Crystal; Symmetry; Theory; Static electronic birefringence
MgSe2O6F2; P-3; ML-r2SCAN+rVV10 shifted to the HSE06 gap; 0.088
PuY₂Rb₂S₆; No. 12; ML-r2SCAN+rVV10 shifted to the HSE06 gap; 0.191
NbLiRbH₂Cl₄; No. 1; ML-r2SCAN+rVV10 shifted to the HSE06 gap; 0.103
C₂₄H₃₀N₆O₆Se₂; No. 2; ML-r2SCAN+rVV10 shifted to the HSE06 gap; 0.38